Machine-learning estimates, not calculations

PrMg (110) (Pm-3m) on top of Li (110) (Im-3m); ML-predicted r2SCAN+rVV10; separation work: 1.16 J/m2
ZnIn2Te4 (001) (I-4) on top of CaPtO3 (011) (Cmcm); ML-predicted r2SCAN+rVV10; separation work: 1.35 J/m2